Provenance: each value below was estimated by a machine-learned model emulating the named method, and none was calculated or measured. Some random noise has been added.

The pair binding strength (energy by which the neutral pair lies below its separate neutral constituents) for germanium with an interstitial Fe atom sitting right next to interstitial Mn, according to surrogate HSE06, is 2.1 eV.
According to surrogate HSE06, the binding energy (cost of moving the two defects far apart, all species neutral) for In2O3 (Ia-3) with an extra Hf atom between lattice sites sitting right next to substitutional Pt on the In site equals about 1.1 eV.
Here the pairwise binding energy for substitutional La immediately neighbouring the O interstitial in Ge (remark: all defects neutral) is given by surrogate HSE06 as 1.39 eV.
For the complex formed when Al at an interstitial site joins the Te3V complex in germanium, surrogate HSE06 gives the trap binding energy (last interstitial only, all species neutral, positive if trapped) as 1.1 eV.
The short answer is that the surrogate HSE06 binding energy (drop in energy from two distant neutral defects to one neutral pair) for In0.5Ga0.5As, with In and Ga in alternate (001) planes (the real alloy is mostly random) with Ag at a site normally held by Ga sitting right next to Si occupying one In site is 1.0 eV.
Turning to the complex formed when Fe at an interstitial site joins a cluster of four N substituted next to a vacancy in silicon, the surrogate HSE06 incremental binding energy (separate cluster and interstitial minus the combined complex, all neutral) amounts to 0.5 eV.
The value we adopt for the surrogate r2SCAN segregation energy (final minus initial energy as the dopant leaves the semiconductor interior for the best interface site) of the V3Ge/Si(001) heterointerface hosting interstitial Cr (remark: an idealized interface) is -2.4 eV.
At the surrogate r2SCAN level, the relaxed separation work for rutile-type SnO2(101) covered first with S at a dose of 3.7e14 cm^-2 and then with Ag(001) (remark: not checked against measurements) is about 0.5 J/m².
With surrogate HSE06, the binding energy (neutral pair relative to its separate neutral parts, positive if bound) for an empty P lattice site in the first coordination shell of the Cr_In substitutional defect in zinc-blende InP is -0.06 eV.
The interfacial segregation energy that surrogate r2SCAN assigns to N on the Ge sublattice located at the Ge(111)/La boundary (remark: an idealized interface) is -3.3 eV.
Here the pair stabilization energy (energy saved by combining two neutral defects into a neutral complex) for Si containing Co on the Si sublattice and a substitutional Fe atom as nearest neighbours is given by surrogate HSE06 as 0.6 eV.
The short answer is that the surrogate r2SCAN bulk-to-interface segregation energy for a single Si atom replacing Ge at an interface site in the WSi2 (MoSi2 type)/Ge(110) stack (remark: an idealized interface) is 0.4 eV.
The entry for CuZn(110) on ZrN(001) (rock salt structure) with 1.3e15 S atoms per square centimetre where the two meet (remark: this method has passed no lab check, and failed one on pairs that react) records the surrogate r2SCAN+rVV10 interfacial work of separation (both surfaces relaxed, impurity retained by the one that binds it more strongly) as 1.50 J/m2.
For the Hf_i defect sitting between the Li film and the Si(111) surface (remark: an idealized interface), we find the surrogate r2SCAN interface segregation energy (referenced to the dopant inside the semiconductor, negative if the best interface site attracts it) to be -0.3 eV.
